Machine-learning estimates, not calculations

wurtzite aluminum nitride, calcium substitutional on aluminum complexed with an arsenic substitutional on nitrogen; ML-HSE06 hybrid DFT; binding energy E_b for E_F at the VBM (isolated defects minus complex): 2.59 eV
InGaZnO₄ (IGZO) (No. 10), silicon substitutional on oxygen complexed with an arsenic substitutional on zinc, ordered arrangement of the alloy atoms; ML-HSE06 hybrid DFT; binding energy E_b for (As_Zn-Si_O)⁸⁺ from As_Zn³⁺ + Si_O⁵⁺ (isolated defects minus complex): -2.91 eV
zinc-blende gallium arsenide, copper interstitial complexed with a silicon substitutional on arsenic; ML-HSE06 hybrid DFT; binding energy E_b for (Si_As-Cuᵢ)⁰ from Si_As⁻ + Cuᵢ⁺ (isolated defects minus complex): 0.55 eV
rutile SnO2 (P42/mnm), Ca on Sn's site next to interstitial Cr; ML-HSE06 hybrid DFT; binding energy E_b for neutral defects (isolated defects minus complex): 5.47 eV